Neural-network predictions:

Calculations on Cu6GaAl3 (space group P21/m) with ML-r2SCAN yield a ρλ figure of merit along the worst transport axis of 13.8 ×10⁻¹⁶ Ω m².

Calculations on Zr4Sc5Ti3V3Ir2 (space group P1) with ML-r2SCAN yield a ρλ figure of merit along the worst transport axis of 48.7 ×10⁻¹⁶ Ω m².